Predictions of a model fitted to DFT for materials that may not exist.

K(110) deposited on cubic perovskite-structured SrVO3(110); ML-r2SCAN+rVV10 (remark: this method failed a lab check); work of interfacial separation per unit area 0.87 J/m^2
Cu1 Nb1 Pt1 Ti1 (P4mm, No. 99); ML-r²SCAN; plasma energy ħω_p 4.38 eV
Bi1 Br6 Sb1 (I4/mmm, No. 139); ML-r2SCAN+rVV10; effective mass of a hole (m*h) 0.67 mₑ
Sb (R-3m), dilute Ta solute; ML-r2SCAN+rVV10; E_sol relative to the pure solute element 2.27 eV
Ca1 Li1 O1 (P4/nmm, No. 129); ML-r²SCAN; bulk modulus B0 57 GPa
crystalline Ta3WN4/a-HfO2 interface; ML-r²SCAN (remark: a learned potential made the glass; this method failed a lab check); effective workfunction Φ_eff 4.70 eV
Co1 O5 Re2 Ta1 (Pm, No. 6); ML-r2SCAN+U (remark: without LO-TO splitting); highest-frequency Γ mode without LO–TO splitting 770 cm^-1
magnesium tungsten oxide (I4_1/a, No. 88); ML-GW (G0W0@HSE06); predicted VBM–CBM gap 6.29 eV